Estimated by a model fitted to DFT

| Formula | Symmetry | Case | Functional | Remark | Transition level ε(+/0) measured down from the CBM [eV] |
|---|---|---|---|---|---|
| rhombohedral LaAlO3 | R-3c | Ca on La's site next to Ti on Al's site | surrogate HSE | shallow levels aren't counted | 5.21 |